Machine-learning estimates, not calculations

When the P-6m2 molybdenum phosphide (10-11)/I4/mmm zirconium trialuminide (101) interface is calculated with ML-predicted r²SCAN+rVV10, the work of separation per unit area is 3.2 J m⁻². When the Pnnm platinum digermanide (010)/R3m barium titanate (11-20) interface is calculated with ML-predicted r²SCAN+rVV10 (remark: this method failed a lab check: work of separation), the work of separation per unit area is 1.1 J m⁻². When the R-3m boron suboxide (0001)/R-3 calcium stannate (0001) interface is calculated with ML-predicted r²SCAN+rVV10, the work of separation per unit area is 0.6 J m⁻². We ran ML-predicted r²SCAN+rVV10 on potassium (110)/rock salt-type potassium bromide (110) (remark: this method failed a lab check: a work of adhesion's change between two substrates) and found that its interface separation energy is 0.3 J m⁻². When indium (101)/lithium niobate-type lithium tantalate (11−20) is calculated with ML-predicted r²SCAN+rVV10 (remark: this method failed a lab check: a work of adhesion's change between two substrates), the interface separation energy is 0.6 J m⁻². When the P21/c molybdenum dioxide (010)/C2/c SrGa4O7 (100) interface is calculated with ML-predicted r²SCAN+rVV10 (remark: this method failed a lab check: work of separation), the work of separation per unit area is 1.5 J m⁻². We ran ML-predicted r²SCAN+rVV10 on the Cmcm yttrium monosilicide (001)/Fm-3m thorium dioxide (111) interface (remark: this method failed a lab check: work of separation) and found that its work of separation per unit area is 1 J m⁻². We ran ML-predicted r²SCAN+rVV10 on the P-3m1 magnesium antimonide (10-11)/Cmce Bi2TeO6 (110) interface and found that its work of separation per unit area is 1.7 J m⁻². We ran ML-predicted r²SCAN+rVV10 on the P-4m2 InGaAs2 (001) [zincblende (100)]/F-43m zinc telluride (100) interface and found that its work of separation per unit area is 0.9 J m⁻². When the P63/mmc zirconium (10-10)/P42/mnm dititanium nitride (210) interface is calculated with ML-predicted r²SCAN+rVV10, the work of separation per unit area is 4 J m⁻². When the Fd-3m HfMo2 (111)/I-4 boron arsenate (100) interface is calculated with ML-predicted r²SCAN+rVV10 (remark: this method failed a lab check: work of separation), the work of separation per unit area is 3.7 J m⁻². When the P-3m1 titanium ditelluride (0001)/P63/mmc vanadium aluminum carbide (0001) interface is calculated with ML-predicted r²SCAN+rVV10, the work of separation per unit area is 2.1 J m⁻².